Estimated by a model fitted to DFT

* Tm(10$\bar{1}$0) on a BaWO$_4$(101) substrate: ML-predicted r2SCAN+rVV10 (remark: this method failed a lab check: work of separation) work of separation per unit area 1.24 J m-2
* P63/mmc PtSb(10-10) on R-3c LaAlO3(01-12): ML-predicted r2SCAN+rVV10 (remark: this method failed a lab check: work of separation) work of separation per unit area 1.02 J m-2
* Pm-3m ZrRh3(100) on P-3m1 CaMg2Sb2(0001): ML-predicted r2SCAN+rVV10 (remark: this method failed a lab check: work of separation) work of separation per unit area 2.53 J m-2
* Tm(0001) on a TbVO$_4$(100) substrate: ML-predicted r2SCAN+rVV10 (remark: this method failed a lab check: work of separation) work of separation per unit area 2.87 J m-2
* Ce(001)/rutile-structured MgF$_2$(101) interface: ML-predicted r2SCAN+rVV10 (remark: this method failed a lab check: a work of adhesion's change between two substrates) interface separation energy 0.78 J m-2
* NdCd(110) on an Y$_2$C(0001) substrate: ML-predicted r2SCAN+rVV10 work of separation per unit area 1.91 J m-2
* Pb(001) on B-ended ReB2(0001) (rhenium diboride structure): ML-predicted r2SCAN+rVV10 (remark: this method has passed no lab check, and failed one on pairs that react) interface separation energy 0.92 J m-2
* Fm-3m NbN(100) on I4/mcm Ni2B(211): ML-predicted r2SCAN+rVV10 work of separation per unit area 2.96 J m-2
* LaScO$_3$(001) on a PbBi$_2$S$_4$(001) substrate: ML-predicted r2SCAN+rVV10 work of separation per unit area 0.92 J m-2
* V$_2$AlC(0001) on a NdSe(100) substrate: ML-predicted r2SCAN+rVV10 work of separation per unit area 2.38 J m-2
* Cu$_3$Sn(100) on a Cu$_3$Au(111) substrate: ML-predicted r2SCAN+rVV10 work of separation per unit area 2.64 J m-2
* NbIr(101) on a CaS(100) substrate: ML-predicted r2SCAN+rVV10 (remark: this method failed a lab check: work of separation) work of separation per unit area 1.03 J m-2